ML-r²SCAN, quasi-harmonic to first order predicts that hexagonal SrTiGe3O9 (space group #188) has an average linear CTE at 300 K (r2SCAN) of 3 ppm/K.

ML-r²SCAN predicts that kozyrevskite (Cu4O(AsO4)2) has a static dielectric constant of 10.

ML-r²SCAN predicts that a Be3Ta electrode on ZrO2 (remark: a learned potential made the glass; this method failed a lab check) has an effective workfunction Φ_eff of 3.8 eV.

ML-r²SCAN gives a neutral O vacancy in ZrAgSbPdO6 (space group P-1) (O-rich) an E_form of 3.1 eV.

an ML model of a dielectric-dependent hybrid with spin–orbit coupling gives a β-AlIn0.5Ga0.5O3/β-Al0.75Ga1.25O3 heterostructure (substrate: β-Al0.5Ga1.5O3(010)) (remark: this method failed a lab check) a valence band offset ΔE_v (positive if lower in β-Al0.75Ga1.25O3) of 0.0 eV.

ML-r²SCAN+rVV10 predicts that a (011)-oriented surface of monoclinic MgCdAs4 (space group #14) has a surface formation energy of 0.6 J/m2.

ML-r²SCAN gives Ag7Al2 (space group P-3m1) an electron-phonon resistivity at 300 K of 6 μΩ-cm.

ML-r²SCAN gives the Va_Sr[0] defect in monoclinic SrTiO3 (space group #15) (under strontium-rich conditions) an E_form of 10.7 eV.

ML-r²SCAN predicts that a (01-15)-oriented surface of rhombohedral Mn3AlGe (space group #166) has a surface formation energy of 1.3 J/m2.

ML-r²SCAN+rVV10 with HSE06 band edges gives the Ir(001)–Ca-terminated CaTiO3(010) (orthorhombic perovskite structure) interface an n-type SBH of 1.2 eV.

ML-HSE06 gives trigonal C11H9ClN2O2 (space group #147) an optical permittivity ε_opt of 2.9.

ML-PBEsol gives orthorhombic HfTaN3 (space group #62) an electron-phonon resistivity at 300 K of 63 μΩ-cm.

ML-r²SCAN+rVV10 gives melt-quenched amorphous yttrium tantalum oxide (Ta/(Y+Ta) = 0.4) (remark: a learned potential made the glass) an E-modulus of 110 GPa.

ML-r²SCAN predicts that a dilute Al solute in Ti (space group P63/mmc) has a solution energy relative to the elemental solute of -1.0 eV.

ML-r²SCAN predicts that a (331)-oriented surface of cubic MgCoRhAl (space group #216) has a work function Φ of 4.1 eV.

ML-r²SCAN gives the Ni2In/InAlP2(110) metal-semiconductor junction an interface energy E_int of 0.2 J/m2.